an ML model of a dielectric-dependent hybrid+SOC predicts that PbSnO3/Ca0.5Pb0.5HfO3 on PrScO3(001) (remark: this method failed a lab check) has an electron barrier from the first layer into the second of 1.88 eV.
an ML model of a dielectric-dependent hybrid+SOC predicts that an AgNbxSb1−xO3 (x = 0.75)/Sr0.5Ca0.5Sn0.75Ge0.25O3 heterostructure on SrTiO3(001) (remark: this method failed a lab check) has an electron barrier from the first layer into the second of 0.95 eV.
an ML model of a dielectric-dependent hybrid+SOC gives Ba0.5Pb0.5SnO3/LaSc0.5In0.5O3 on LaScO3(001) (remark: this method failed a lab check) an electron barrier from the first layer into the second of 3.30 eV.
an ML model of a dielectric-dependent hybrid+SOC predicts that a BiAlxLu1−xO3 (x = 0.25)/KTaO3 heterostructure on KTa0.5Sb0.5O3(001) (remark: this method failed a lab check) has an electron barrier from the first layer into the second of -0.75 eV.
an ML model of a dielectric-dependent hybrid+SOC gives a LaAlxSc1−xO3 (x = 0.75)/CaSnO3 heterostructure on Ca0.5Pb0.5Zr0.75Ti0.25O3(001) (remark: this method failed a lab check) an electron barrier from the first layer into the second of -1.96 eV.
an ML model of a dielectric-dependent hybrid+SOC gives a β-(AlxGa1−x)2O3 (x = 0.375)/β-Al0.25In0.25Ga1.5O3 heterostructure on β-Al0.25Ga1.75O3(010) (remark: this method failed a lab check) an electron barrier from the first layer into the second of -0.81 eV.
an ML model of a dielectric-dependent hybrid+SOC predicts that PbTiO3/KTa0.25Nb0.75O3 on KTa0.25Nb0.75O3(001) (remark: this method failed a lab check) has an electron barrier from the first layer into the second of -0.39 eV.
an ML model of a dielectric-dependent hybrid+SOC gives a β-Al0.25In0.25Ga1.5O3/β-Al0.75In0.5Ga0.75O3 heterostructure on β-Al1.25Ga0.75O3(001) (remark: this method failed a lab check) an electron barrier from the first layer into the second of -0.02 eV.
an ML model of a dielectric-dependent hybrid+SOC gives a KSbO3/PbZrO3 heterostructure on NdScO3(001) (remark: this method failed a lab check) an electron barrier from the first layer into the second of 3.07 eV.
an ML model of a dielectric-dependent hybrid+SOC predicts that a β-(AlxGa1−x)2O3 (x = 0.75)/β-(InxGa1−x)2O3 (x = 0.25) heterostructure on β-Ga2O3(010) (remark: this method failed a lab check) has an electron barrier from the first layer into the second of -1.95 eV.
an ML model of a dielectric-dependent hybrid+SOC gives a β-(AlxIn1−x)2O3 (x = 0.75)/β-(AlxGa1−x)2O3 (x = 0.25) heterostructure on β-Ga2O3(010) (remark: this method failed a lab check) an electron barrier from the first layer into the second of -0.32 eV.
an ML model of a dielectric-dependent hybrid+SOC predicts that LaGaO3/PbSnO3 on Ca0.5Pb0.5Zr0.5Ge0.5O3(001) (remark: this method failed a lab check) has an electron barrier from the first layer into the second of -1.90 eV.